Approximate values from a learned model for known or invented materials (not calculations):

[ML-r2SCAN+D3] glassy germanium-antimony-tellurium-sulfur (35 at.% Ge, 21 at.% Sb, 39 at.% Te and 5 at.% S) (remark: a learned potential made the glass): formation energy = 0.0 eV/atom
[an ML model of a dielectric-dependent hybrid + SOC] β-Ga₁.₇₅In₀.₂₅O₃/β-Ga₁.₂₅Al₀.₇₅O₃ heterostructure, pseudomorphic on β-AlGaO₃(001) (remark: this method failed a lab check): hole barrier from the first layer into the second = 0.1 eV
[ML-HSE06] AgHfGe₂O₇ in #5, native germanium interstitial (remark: further charges may be stable): transition level above valence band (+1/0) = 2.3 eV
[ML-r²SCAN] sodium aluminate in #230, Al and Na on each other's sites, charge: 0: energy to exchange two nearby atoms = 3.8 eV
[ML-HSE06] Y3SbO7 in C2221, O vacancy (remark: further charges may be stable): transition level above valence band (0/-1) = 3.9 eV
[ML-r2SCAN+rVV10] MoMg(CO₃)₂ in #148, (10-17) surface: surface energy = 1.0 J/m²
[ML-r²SCAN] KZr₈Ge₂Rh₄ in #115: plasma frequency = 2.6 eV
[an ML model of the study of adsorption in HSE06 (starting from r2SCAN+rVV10's structures)] GaTaBr₈ in #63, (010) surface: adsorption energy of CO by HSE06 = 0.0 eV
[ML-r²SCAN] glassy Al-doped TeO₂ (18 cation % Al) (remark: a learned potential made the glass): static dielectric constant = 18
[ML-r2SCAN+rVV10] BaV₂Ga₂Po₄At₄ in #123: shear modulus = 14 GPa
[ML-r2SCAN with HSE06's shift] glassy Hf-doped La₂O₃ (14 cation % Hf) (remark: a learned potential made the glass; this method failed a lab check): estimated Tauc gap = 5.0 eV
[ML-r²SCAN] Ni₇Sn in #225, Ni and Sn on each other's sites, charge: 0: energy to exchange two nearby atoms = 0.3 eV